Estimates from a network trained on simulations for real and hypothetical materials:

- disilver tungstate (031) (Pnnm, orthorhombic): ML-r²SCAN surface energy γ 0.47 J m-2
- SrPO<sub>3</sub> (Pnma, orthorhombic): ML-r²SCAN+U average linear thermal expansion coefficient at 300 K 14.5 ×10⁻⁶ K⁻¹